- AlAs1−xSbx (x = 0.125)/InxAl1−xAs (x = 0.4375) heterojunction, (110) orientation, at the in-plane lattice constant of InP: ML-HSE06 + SOC (remark: this method failed a lab check) VBO (AlAs0.875Sb0.125 relative to In0.4375Al0.5625As) 0.05 eV
- In0.3125Al0.125Ga0.5625P/Al0.6875Ga0.3125As0.5625P0.4375 on GaAs0.75P0.25(001): ML-HSE06 + SOC (remark: this method failed a lab check) VBO (In0.3125Al0.125Ga0.5625P relative to Al0.6875Ga0.3125As0.5625P0.4375) 0.03 eV
- Ge/GaP0.25Sb0.75 on Ge(110): ML-HSE06 + SOC (remark: this method failed a lab check) VBO (Ge relative to GaP0.25Sb0.75) -0.23 eV
- In0.125Ga0.875As0.4375P0.5625/In0.625Ga0.375P on In0.625Ga0.375P(110): ML-HSE06 + SOC (remark: this method failed a lab check) VBO (In0.125Ga0.875As0.4375P0.5625 relative to In0.625Ga0.375P) 0.29 eV
- AlAs/AlxGa1−xP (x = 0.8125) heterojunction, (001) orientation, at the in-plane lattice constant of In0.0625Al0.9375P: ML-HSE06 + SOC (remark: this method failed a lab check) VBO (AlAs relative to Al0.8125Ga0.1875P) 0.56 eV
- InxAl1−xP (x = 0.5)/ZnxCd1−xSe (x = 0.5) heterojunction, (001) orientation, at the in-plane lattice constant of GaAs: ML-HSE06 + SOC (remark: this method failed a lab check) VBO (In0.5Al0.5P relative to Zn0.5Cd0.5Se) 0.03 eV
- InP1−xSbx (x = 0.375)/InAs heterojunction, (001) orientation, at the in-plane lattice constant of CdTe: ML-HSE06 + SOC (remark: this method failed a lab check) VBO (InP0.625Sb0.375 relative to InAs) 0.12 eV
- MgTe/ZnTe heterojunction, (001) orientation, at the in-plane lattice constant of CdTe: ML-HSE06 + SOC (remark: this method failed a lab check) VBO (MgTe relative to ZnTe) -0.91 eV
- CdS1−xSex (x = 0.125)/Zn0.1875Mg0.8125S0.3125Se0.6875 heterojunction, (001) orientation, at the in-plane lattice constant of Hg0.1875Mg0.8125Se: ML-HSE06 + SOC (remark: this method failed a lab check) VBO (CdS0.875Se0.125 relative to Zn0.1875Mg0.8125S0.3125Se0.6875) 0.22 eV
- InxGa1−xAs (x = 0.875)/Zn0.4375Cd0.4375Mg0.125Se heterojunction, (001) orientation, at the in-plane lattice constant of InP: ML-HSE06 + SOC (remark: this method failed a lab check) VBO (In0.875Ga0.125As relative to Zn0.4375Cd0.4375Mg0.125Se) 1.04 eV
- InxGa1−xP (x = 0.8125)/AlAs1−xSbx (x = 0.4375) heterojunction, (001) orientation, at the in-plane lattice constant of InP: ML-HSE06 + SOC (remark: this method failed a lab check) VBO (In0.8125Ga0.1875P relative to AlAs0.5625Sb0.4375) -0.32 eV
- GaAs0.1875P0.8125/Al0.6875Ga0.3125As0.4375P0.5625 on Si0.25Ge0.75(110): ML-HSE06 + SOC (remark: this method failed a lab check) VBO (GaAs0.1875P0.8125 relative to Al0.6875Ga0.3125As0.4375P0.5625) 0.31 eV
- In0.5625Ga0.4375As0.875P0.125/Zn0.25Cd0.125Mg0.625Se on InP(001): ML-HSE06 + SOC (remark: this method failed a lab check) VBO (In0.5625Ga0.4375As0.875P0.125 relative to Zn0.25Cd0.125Mg0.625Se) 1.37 eV
- InxGa1−xSb (x = 0.875)/MgSe1−xTex (x = 0.9375) heterojunction, (001) orientation, at the in-plane lattice constant of InSb: ML-HSE06 + SOC (remark: this method failed a lab check) VBO (In0.875Ga0.125Sb relative to MgSe0.0625Te0.9375) 1.39 eV
- InAs/In0.25Al0.75As0.5625Sb0.4375 heterojunction, (001) orientation, at the in-plane lattice constant of InAs: ML-HSE06 + SOC (remark: this method failed a lab check) VBO (InAs relative to In0.25Al0.75As0.5625Sb0.4375) -0.07 eV
- InP/In0.5Al0.5As0.625Sb0.375 heterojunction, (001) orientation, at the in-plane lattice constant of InP: ML-HSE06 + SOC (remark: this method failed a lab check) VBO (InP relative to In0.5Al0.5As0.625Sb0.375) -0.71 eV